amorphous SiO2/HfO2 stack with an oxide layer whose cations are 75% molybdenum and 25% samarium by ML-r²SCAN (remark: a learned potential made the glass; this method failed a lab check; the HfO2 is largely crystalline) -> V_t shift -0.30 V